A machine-learned model estimated all of the following values to approximate the stated functional; they are not calculations or measurements. Some random noise has been added.

Modelling the nearest-neighbour configuration of an interstitial Hf atom and Ca occupying one Zn site in zinc-blende ZnSe with ML-predicted HSE06, one finds that the neutral-pair binding energy is about 0.80 eV.
We report the ML-predicted HSE06 pair binding strength (energy by which the neutral pair lies below its separate neutral constituents) for the Ag_Ca substitutional defect directly beside a single Zn interstitial in fluorite CaF2 as 7.2 eV.
System: one Y atom in place of a host Si atom directly beside the Ti_i defect in ZrSiO4 (remark: all defects neutral); functional: ML-predicted HSE06; defect-defect binding energy: 7.0 eV.
Checked the ML-predicted HSE06 pairwise binding energy for Fe on the Sn sublattice in the first coordination shell of a single H atom replacing O in SnO2 (P42/mnm) (remark: all defects neutral) and got about 0.6 eV.
System: the first-neighbour pair formed by Si at a site normally held by Sn and an extra Sc atom between lattice sites in SnO; functional: ML-predicted HSE06; neutral-pair binding energy (positive when the pair is more stable than its separate neutral parts): 0.2 eV.
For reference, the ML-predicted HSE06 binding energy for the Br-on-O substitution immediately neighbouring Cu at a site normally held by Sr in tetragonal SrTiO3 (remark: all defects neutral) is 3.95 eV.
